Estimates, from a fitted model

At 300 K, SrSi0.0475Ge0.9025 has an ML-estimated work function φ of 2.39 eV.